Machine-learning estimates for materials that may not exist (not first-principles results):

crystal	space group	functional	magnetic moment [μB per atom]
Be4Co2Re3B4Pt	C2/m	ML-r2SCAN	0.000